Estimates from a network trained on simulations for known or invented materials (not simulated directly).

When Li4Np2O7 in P-1, triclinic is calculated with ML-r²SCAN, the static dielectric constant ε_0 is 14.4.
When BaPtO2 in R3, rhombohedral is calculated with ML-r²SCAN, the static dielectric constant ε_0 is 14.6.
We ran ML-HSEsol on CaAlSbTe in P6_3mc, hexagonal and found that its static dielectric constant ε_0 is 12.2.
We ran ML-r2SCAN and r2SCAN+rVV10 on Bi3InSe6 in R3m, rhombohedral and found that its static dielectric constant ε_0 is 50.1.
When Ta5Co4Ni6B5O30 in Pnma, orthorhombic is calculated with ML-r2SCAN+U and HSE06, the static dielectric constant ε_0 is 11.4.
When Sr3MoO6 in C2/m, monoclinic is calculated with ML-r²SCAN, the static dielectric constant ε_0 is 27.2.
We ran ML-r2SCANh on ZnZrMoO6 in P-1, triclinic and found that its static dielectric constant ε_0 is 22.4.
We ran ML-r²SCAN on LaBiV2O8 in I-4m2, tetragonal and found that its static dielectric constant ε_0 is 33.2.
We ran ML-r2SCANh on Mg2SiGeN4 in Pmn2_1, orthorhombic and found that its static dielectric constant ε_0 is 8.1.
When Ni2Zn(OH)6 in P2_1/c, monoclinic is calculated with ML-r2SCAN+U, with HSE06's ε∞, the static dielectric constant ε_0 is 7.7.
When MgVAsO6 in P-31c, trigonal is calculated with ML-r²SCAN, the static dielectric constant ε_0 is 25.2.
When Li5CuO3 in Pna2_1, orthorhombic is calculated with ML-r2SCAN and HSE06, the static dielectric constant ε_0 is 9.5.
When Ba3VInO7 in I4mm, tetragonal is calculated with ML-r2SCAN+U and HSE06, the static dielectric constant ε_0 is 35.1.
When RbLi6TaO6 in R-3m, rhombohedral is calculated with ML-r²SCAN, the static dielectric constant ε_0 is 10.9.
When KCuP2Se5 in P2_1/c, monoclinic is calculated with ML-r2SCAN and r2SCAN+rVV10, the static dielectric constant ε_0 is 8.9.
We ran ML-r2SCAN and r2SCAN+rVV10 on NdOBr in P4/nmm, tetragonal and found that its static dielectric constant ε_0 is 11.9.
We ran ML-r2SCAN and r2SCAN+rVV10 on In2Se5 in I4/m, tetragonal and found that its static dielectric constant ε_0 is 23.6.
When PdTeO4 in C2/c, monoclinic is calculated with ML-r²SCAN, the static dielectric constant ε_0 is 8.3.
We ran ML-r2SCAN and r2SCAN+rVV10 on Li3PS4 in Pnma, orthorhombic and found that its static dielectric constant ε_0 is 6.53.
When Mg2GaNbO6 in I4/m, tetragonal is calculated with ML-r²SCAN, the static dielectric constant ε_0 is 30.8.
When Al3VO6 in C2, monoclinic is calculated with ML-r2SCAN+U and HSE06, the static dielectric constant ε_0 is 11.5.
When SrCaAg2RhF9 in P-1, triclinic is calculated with ML-r²SCAN, the static dielectric constant ε_0 is 7.7.
We ran ML-r2SCAN+U and HSE06 on LuCu4Al7O16 in P2/m and found that its static dielectric constant ε_0 is 12.5.
When NaIn5S8 in F-43m, cubic is calculated with ML-r²SCAN, the static dielectric constant ε_0 is 12.7.
We ran ML-r²SCAN on SrSc2SiO6 in Cmcm, orthorhombic and found that its static dielectric constant ε_0 is 12.7.
We ran ML-r²SCAN on SrHgMo2O8 in I-4, tetragonal and found that its static dielectric constant ε_0 is 14.3.
When CuS3Br in Pmna, orthorhombic is calculated with ML-r2SCAN+rVV10 and HSE06, the static dielectric constant ε_0 is 6.37.
When Sr(OH)Cl in P6_3mc, hexagonal is calculated with ML-r2SCAN and r2SCAN+rVV10, the static dielectric constant ε_0 is 6.33.
We ran ML-r²SCAN on Ba3Ca3(TeO6)(PO4)2 in P321 and found that its static dielectric constant ε_0 is 11.5.
When Al4Ge3O12 in I222, orthorhombic is calculated with ML-r²SCAN, the static dielectric constant ε_0 is 9.2.
When In3SbAsP in Cm, monoclinic is calculated with ML-r2SCAN and r2SCAN+rVV10, the static dielectric constant ε_0 is 15.5.
We ran ML-r2SCAN and r2SCAN+rVV10 on Rb2Li2NpTe4 in Pmmm, orthorhombic and found that its static dielectric constant ε_0 is 10.7.